Output of a DFT surrogate for real and hypothetical materials (not simulated directly)

CaZn3(NH2)2F6 (Pmn21), (100) surface by ML-r2SCAN => ionization potential 6.2 eV
NiS₈W₄ (No. 36), S–W antisite pair, charge: 0 by ML-r2SCAN => ΔE for site exchange of a nearby atom pair 7.0 eV
a-SiO₂/a-HfO₂ (oxide layer: 50% Ba + 50% P) by ML-r2SCAN (remark: a learned potential made the glass; this method failed a lab check; the HfO2 is largely crystalline) => threshold-voltage change (ΔV_TH) -0.85 V
Ti2Be3Si (R-3m), (10-14) surface by ML-r2SCAN => surface energy γ 2.4 J/m2
Ba₂O₄Rh (No. 142) by ML-r2SCAN => predicted E_gap 0.0 eV
Ca₃N₅Sc₁₀Sm₂ (No. 10) by ML-r2SCAN => K_0 58 GPa
GaIn₂Mn₄Pd(116) (No. 119) by ML-r2SCAN => work function φ 4.3 eV
Bi (R-3m), dilute La solute by ML-r²SCAN+rVV10 => enthalpy of solution from the pure element -1.3 eV
GeNa₂S₄Sn (No. 115), Hᵢ defect by an ML model of the study of a defect (r²SCAN, against HSE06's band edges) (remark: further charges may be stable) => defect formation energy E_f (E_F at midgap, most favorable chemical potentials) 1.4 eV
Al₂In₂O₇Sr (No. 167), Hᵢ defect, in the growth that favours it most by ML-r²SCAN with HSE06 band edges (remark: further charges may be stable) => formation energy for E_F in the middle of the band gap 0.0 eV
ZrC on a ZnO(0001̄) substrate by ML-r2SCAN => specific interfacial energy -3.5 J/m2
Sr2FeTeO6 (P-1), (-212) surface by ML-r2SCAN => ionization potential 3.4 eV
Se₅SiY₂ (No. 36), Y–Si antisite pair, charge: 0 by ML-r2SCAN => ΔE for site exchange of a nearby atom pair 2.4 eV
crystalline MoW/a-Al₂O₃ interface, with 7 interfacial O atoms per nm² by ML-r2SCAN (remark: a learned potential made the glass) => work of separation with slabs frozen at the interface geometry 1.7 J/m2
O₅Pb₂Po (No. 15) by ML-r2SCAN => ΔE_f -1.1 eV atom⁻¹
monolayer α-In2Se3 (tetrahedral In down) on Ir(100) by ML-r²SCAN+rVV10 => unrelaxed interfacial cleavage energy 2.9 J/m2